AlCuNi15B3 (No. 194), (0001) surface plane; ML-RPBE; adsorption energy of HCOO by RPBE: -1.17 eV
HfAl2Si (I-4m2), (100) surface; ML-RPBE; adsorption energy of Cl by RPBE: -1.70 eV
Zr2As2TeS (No. 44), (010) surface plane; ML-RPBE; adsorption energy of O by RPBE: 0.53 eV
AlAuSe (No. 13), (010) surface plane; an ML model of the study of adsorption in HSE06 (starting from r2SCAN's structures); adsorption energy of S by HSE06: 0.52 eV
Pd2SiSn3 (No. 122), (321) surface plane; ML-RPBE; adsorption energy of CH3 by RPBE: 0.44 eV
Zr2O2Te (No. 164), (0001) surface plane; ML-r2SCAN; adsorption energy of F by r2SCAN: -2.07 eV
BeSi2As2 (No. 119), (112) surface plane; an ML model of the study of adsorption in HSE06+D4 (starting from r2SCAN's structures); adsorption energy of H by HSE06+D4: -0.68 eV
LuH2 (No. 225), (311) surface plane; ML-RPBE; adsorption energy of CO by RPBE: -1.23 eV
Al6O2N (No. 58), (011) surface plane; ML-r2SCAN; adsorption energy of F by r2SCAN: -2.33 eV
HfCo2B2 (No. 139), (112) surface plane; an ML model of the study of adsorption in HSE06+D4 (starting from r2SCAN's structures); adsorption energy of F by HSE06+D4: -1.77 eV
ZnYMnTaO6 (No. 7), (010) surface plane; ML-RPBE; adsorption energy of CO by RPBE: -0.41 eV
Zr2SiC (No. 194), (0001) surface plane; ML-RPBE; adsorption energy of H by RPBE: -1.28 eV
ZrTiAl24 (No. 204), (100) surface plane; ML-RPBE; adsorption energy of CO by RPBE: -0.92 eV
Ce3Sn4Si4 (No. 71), (114) surface plane; ML-r2SCAN; adsorption energy of H by r2SCAN: -0.14 eV
Nb5V (No. 75), (001) surface plane; ML-RPBE; adsorption energy of CO by RPBE: -2.70 eV
ZrSc3Th4 (No. 65), (201) surface plane; ML-r2SCAN; adsorption energy of CH3 by r2SCAN: -0.23 eV